{"compound": "triclinic C24H12Br2O6", "space_group": "P-1", "system": "(01-1) surface plane", "method": "ML-RPBE", "C adsorption energy (RPBE) [eV]": 4.49}
{"compound": "orthorhombic NiAg5", "space_group": "Cmmm", "system": "(010) surface plane", "method": "an ML model of the study of adsorption in HSE06+D4 (starting from r²SCAN's structures)", "HSE06-D4 adsorption energy of CO [eV]": -1.03}